Estimates, from a fitted model

# ML-estimated band gap E_g [electron volts]; ML-estimated bulk modulus K [GPa]; ML-estimated highest phonon frequency ω_max [THz]; ML-estimated atomic volume Ω [Å^3]
Tm3NdS6 | 2.29 79 10.3 23
DyNbS4 | 1.65 80 12.6 21
Al0.69TePb0.31 | 1.39 27 10.9 31
Ba2.1Pb0.9InS4Cl | 2.56 42 10.1 27
Na1.93Ba0.882Sr0.098Si1.03Se4 | 3.23 30 12.9 27
cubic NiFe0.1Cr1.9O4 (Fd-3m) | 2.67 190 20.4 10.2
Bi1.9Sb0.1Se0.98S0.74Te1.22 | 0.33 41 6.21 30
B5C3N | 2.48 230 39.4 7.6
As2BaO4 | 3.93 29 24.4 18.1
Mo2PrAgO8 | 2.95 80 26.7 14.2
PdBiSCl2 | 1.11 41 11.8 23
InH6Te2SeBr3 | 2.45 12 68.7 22
Ag2TeI6 | 1.62 17 4.94 37
FeHfI6 | 2.03 13 6.17 36
CsDyHgO3 | 3.48 66 19.1 19.0
In4PdSr4O12 | 2.77 150 20.3 13.5
La2Te0.99S0.01O6 | 4.29 120 23.1 14.9
Cs1.7Rb0.3PtI6O18 | 2.41 27 24.6 16.8
CsCdI3 | 3.25 14 4.60 42
Zn0.2Mg0.8S | 4.50 65 11.6 21
Li2Nd1.2Y2.8O7 | 5.31 120 19.7 12.8
trigonal Hf0.96Co0.04S2 (P-3m1) | 1.97 39 9.98 22
AgMgSbS3 | 1.92 40 10.4 22
SnMg0.15O1.85 | 3.40 140 22.8 12.9